Surrogate-model predictions

| compound | functional | remark | work of separation [J/m²] |
|---|---|---|---|
| B2 TbMg(111)/trigonal ThCu<sub>2</sub>P<sub>2</sub>(0001) interface | surrogate r2SCAN+rVV10 | this method failed a lab check: work of separation | 2.2 |
| P4/nmm LaSF(001) on Fm-3m AgCl(100) | surrogate r2SCAN+rVV10 | - | 0.88 |
| Pm-3m VRh3(111) on P63/mmc LiO(0001) | surrogate r2SCAN+rVV10 | this method failed a lab check: work of separation | 1.1 |
| hcp Er(0001)/orthorhombic ZrGe<sub>2</sub>(001) interface | surrogate r2SCAN+rVV10 | - | 2.89 |